Estimated by a model fitted to DFT

| Crystal | Space group | Case | Functional | Remark | Result |
|---|---|---|---|---|---|
| hexagonal lanthana | - | F–Re complex (F_O–Re_La) | estimated HSE06 | shallow levels aren't counted | (-4/-3) CTL above the VBM 5.22 eV |
| rutile stannic oxide | P42/mnm, tetragonal | Si–Si complex (Si_Sn–Si_Sn) | ML-predicted HSE06 | - | association energy for Si_Sn (q = 0) + Si_Sn (q = +1) -> (Si_Sn-Si_Sn) (q = +1) (positive if bound) 0.7 eV |